Rough figures, taken from calculations and perturbed at random

m-HfO2, Sc substituting for Hf adjacent to a vacancy on the O sublattice by approximate HSE06 → thermodynamic +1/0 level above the valence band 4.62 eV
α-Al2O3, complex of a C atom occupying an Al site and Mg on the Al site by approximate HSE06 (remark: C_Al–Mg_Al(-5) has rearranged away from the named sites; the host may rearrange around C_Al–Mg_Al(-5); some electrons of C_Al–Mg_Al(-5) may be the host's own; C_Al–Mg_Al(-5) may not be converged; C_Al–Mg_Al(-6) can rearrange into a lower defect; C_Al–Mg_Al(-6) has rearranged away from the named sites; the host may rearrange around C_Al–Mg_Al(-6); some electrons of C_Al–Mg_Al(-6) may be the host's own; C_Al–Mg_Al(-6) may not be converged) → location of ε(-5/-6) above the valence band edge 7.61 eV